Estimates, from a fitted model

The ML-estimated formation enthalpy characteristic of Ga3In9NdSb13 is -0.25 eV/atom.